Estimates, from a fitted model

ML-estimated band gap [electron-volts]
K2Li8Cd3Ge3Se14, 2.27
Ba₃B₁.₉Sb₀.₁S₆, 3.02
K₂BaGeS₄, 3.79
Gd2.9Sm0.1CoGaS7, 1.76
Tb5Na0.95K0.05S8, 2.49
Rb₀.₈₅Cs₀.₁₅ErS₂, 3.86
Zn₃Sb₄O₉, 3.18
Sr₃Al₁.₅In₀.₅As₄, 1.43